Estimates for ideal, clean interfaces

Calculations on Hf₂Te(001) with an Au(100) overlayer with ML-estimated r2SCAN+rVV10 yield a work of separation of 1.85 J m-2.
With ML-estimated r2SCAN+rVV10, we obtain for Fe₂B(001) with a Co₂Si(100) overlayer a work of separation of 4.86 J m-2.
With ML-estimated r2SCAN+rVV10, we obtain for Ce(111) on HfO2(−111) (baddeleyite structure) (remark: this method failed a lab check: a work of adhesion's change between two substrates) a work of separation of 1.91 J m-2.
With ML-estimated r2SCAN+rVV10, we obtain for Sr₂Si(100) with a NdHg(110) overlayer (remark: this method failed a lab check: work of separation) a work of separation of 1.05 J m-2.
Calculations on I4/mmm NbGa3(101) on R-3m Sb(0001) with ML-estimated r2SCAN+rVV10 yield a work of separation of 1.12 J m-2.
Calculations on LaS(100) with a ScPt₃(111) overlayer with ML-estimated r2SCAN+rVV10 yield a work of separation of 2.31 J m-2.
Calculations on AgAuF₄(110) with a Cu₂GeSe₃(010) overlayer with ML-estimated r2SCAN+rVV10 yield a work of separation of 0.72 J m-2.
Calculations on ZrS₂(0001) with a BiF₃(100) overlayer with ML-estimated r2SCAN+rVV10 yield a work of separation of 0.29 J m-2.
With ML-estimated r2SCAN+rVV10, we obtain for Zr(0001) on Ta-ended Ta2N(0001) (ε-Fe2N structure) (remark: this method has passed no lab check, and failed one on pairs that react) a work of separation of 4.51 J m-2.
With ML-estimated r2SCAN+rVV10, we obtain for TbTe(100) with a Bi₃Se₄(0001) overlayer a work of separation of 0.77 J m-2.
With ML-estimated r2SCAN+rVV10, we obtain for I-42d CuInSe2(110) on R-3m RbSmS2(0001) a work of separation of 0.23 J m-2.
With ML-estimated r2SCAN+rVV10, we obtain for LaGa₂(101̄1) with a CoGe₂(110) overlayer a work of separation of 2.44 J m-2.
With ML-estimated r2SCAN+rVV10, we obtain for CsAu(110) with a ScF₃(110) overlayer a work of separation of 0.51 J m-2.
With ML-estimated r2SCAN+rVV10, we obtain for tungsten carbide-type MoC(101̄0) with a Rh(111) overlayer (remark: this method has passed no lab check, and failed one on pairs that react) a work of separation of 5.17 J m-2.
With ML-estimated r2SCAN+rVV10, we obtain for Mo₂C(111) with a LuPd(110) overlayer a work of separation of 3.14 J m-2.
With ML-estimated r2SCAN+rVV10, we obtain for LaMg(100) with an YMg(100) overlayer a work of separation of 2.2 J m-2.
With ML-estimated r2SCAN+rVV10, we obtain for Rb₂SnCl₆(100) with a ZrSi₂(001) overlayer (remark: this method failed a lab check: work of separation) a work of separation of 0.45 J m-2.
With ML-estimated r2SCAN+rVV10, we obtain for SrCuAs(101̄0) with a NdCd(100) overlayer (remark: this method failed a lab check: work of separation) a work of separation of 1.53 J m-2.
Calculations on I-42d CuAlS2(101) on R-3 BaSnF6(11-20) with ML-estimated r2SCAN+rVV10 yield a work of separation of 0.89 J m-2.
Calculations on cubic C(100) with a TaAs(103) overlayer with ML-estimated r2SCAN+rVV10 (remark: this method failed a lab check: work of separation) yield a work of separation of 2.24 J m-2.
With ML-estimated r2SCAN+rVV10, we obtain for C2/m Ni3Sn4(100) on P-3m1 La2O2Se(01-11) (remark: this method failed a lab check: work of separation) a work of separation of 1.31 J m-2.
With ML-estimated r2SCAN+rVV10, we obtain for ZrMo₂(111) with a CoGe₂(110) overlayer a work of separation of 4.64 J m-2.
Calculations on Zr(0001) with a Ni₃Ge(111) overlayer with ML-estimated r2SCAN+rVV10 yield a work of separation of 4.3 J m-2.
With ML-estimated r2SCAN+rVV10, we obtain for Rb₂Se(110) with a SrRuO₃(100) overlayer (remark: this method failed a lab check: work of separation) a work of separation of 1.1 J m-2.
Calculations on P63/mmc Ru(0001) on P42/mnm MgH2(101) with ML-estimated r2SCAN+rVV10 (remark: this method failed a lab check: work of separation) yield a work of separation of 2.39 J m-2.
Calculations on PtGe₂(010) with a HgIn(011̄2) overlayer with ML-estimated r2SCAN+rVV10 yield a work of separation of 1.53 J m-2.
With ML-estimated r2SCAN+rVV10, we obtain for MnTe(101̄2) with an Er(0001) overlayer (remark: this method failed a lab check: work of separation) a work of separation of 1.86 J m-2.
Calculations on MoN(101̄0) with a TmAu(100) overlayer with ML-estimated r2SCAN+rVV10 yield a work of separation of 3.43 J m-2.
Calculations on Be(101̄1) with an YB₂(112̄0) overlayer with ML-estimated r2SCAN+rVV10 yield a work of separation of 2.5 J m-2.
Calculations on calcium hexaboride-type YB₆(111) with a Ru(0001) overlayer with ML-estimated r2SCAN+rVV10 (remark: this method has passed no lab check, and failed one on pairs that react) yield a work of separation of 3.47 J m-2.
Calculations on Pa-3 PdAs2(100) on Im-3m Fe(110) with ML-estimated r2SCAN+rVV10 yield a work of separation of 2.76 J m-2.
With ML-estimated r2SCAN+rVV10, we obtain for P63/mmc Sm(0001) on R-3 Mo3Te4(10-11) a work of separation of 2.21 J m-2.